Properties predicted by machine learning (not calculations):

Pb2(CO3)Br2 (P4/mbm); ML-r²SCAN (remark: without LO-TO splitting); ω_max(Γ) 1561 cm-1
hexagonal Ho2O3; ML-PBEsol+U (remark: without LO-TO splitting); ω_max(Γ) 499 cm-1
SnCr3Hg2S8 (R-3m, #166); ML-r²SCAN (remark: without LO-TO splitting); ω_max(Γ) 365 cm-1
MgCaCs2Sb2 (P-4m2, #115); ML-r²SCAN+rVV10 (remark: without LO-TO splitting); ω_max(Γ) 236 cm-1